Surrogate-model predictions for known or invented materials.

When c-BN(110) with a Hf2Ni overlayer is calculated with ML-r2SCAN with HSE06 band edges (remark: this method failed a lab check), the n-type barrier height is 3.25 eV. We ran ML-r2SCAN with HSE06 band edges on AlGaN2(000-1) with an YGa6 overlayer (remark: this method failed a lab check) and found that its n-type barrier height is 1.82 eV.